Estimated by a model fitted to DFT

[ML-HSE06] anatase TiO2, extra Cu atom between lattice sites and As occupying one O site on neighbouring sites: energy released by the reaction As_O(+5) + Cu_i(+1) → As_O–Cu_i(+6) = -0.06 eV
[ML-predicted HSE06] α-Al2O3, In on the Al sublattice as a nearest neighbour of Si occupying one Al site: charge-neutral pair binding energy = 0.51 eV